Machine-learning estimates for materials that may not exist.

ML-r2SCAN+rVV10 with HSE06 band edges predicts that cubic ScPt(111)/rhombohedral RbErS2(10-14) (remark: this method failed a lab check; 4f levels left out) has an electron injection barrier of 0.70 eV.
ML-r2SCAN+rVV10 with HSE06 band edges predicts that hexagonal Nb5N6(0001)/zircon-type HfSiO4(100) (remark: this method failed a lab check) has an electron injection barrier of 1.95 eV.
ML-r2SCAN+rVV10 with HSE06 band edges predicts that face-centered cubic Ag(100)/cubic Bi4Si3O12(110) (remark: this method failed a lab check) has an electron injection barrier of 1.98 eV.
ML-r2SCAN+rVV10 with HSE06 band edges gives tetragonal Hf3Si2(100)/cubic AlAs(110) (remark: this method failed a lab check) an electron injection barrier of 0.81 eV.
ML-r2SCAN+rVV10 with HSE06 band edges predicts that C49 ZrSi2(001)/cubic RbAu(110) (remark: this method failed a lab check) has an electron injection barrier of -0.16 eV.
ML-r2SCAN+rVV10 with HSE06 band edges gives orthorhombic Pd3B(001)/trigonal MgCl2(0001) (remark: this method failed a lab check) an electron injection barrier of 2.08 eV.
ML-r2SCAN+rVV10 with HSE06 band edges gives α-Al(100)/tetragonal AgGaS2(101) (remark: this method failed a lab check) an electron injection barrier of 0.70 eV.
ML-r2SCAN+rVV10 with HSE06 band edges predicts that cubic CoGa(110)/cubic SrF2(111) (remark: this method failed a lab check) has an electron injection barrier of 3.53 eV.
ML-r2SCAN+rVV10 with HSE06 band edges gives Ccce AuSn4(001) on Pnnm FeSe2(101) (remark: this method failed a lab check) an electron injection barrier of 1.14 eV.
ML-r2SCAN+rVV10 with HSE06 band edges gives orthorhombic ScGe2(010)/cubic ZnAl2O4(100) (remark: this method failed a lab check) an electron injection barrier of 2.07 eV.
ML-r2SCAN+rVV10 with HSE06 band edges predicts that bcc Cr(100)/tetragonal Sr4P2O(001), coincidence cell 2 (remark: this method failed a lab check) has an electron injection barrier of 0.01 eV.
ML-r2SCAN+rVV10 with HSE06 band edges predicts that P63/mmc Ru(10-10) on F-43m ZnSe(110) (remark: this method failed a lab check) has an electron injection barrier of 0.57 eV.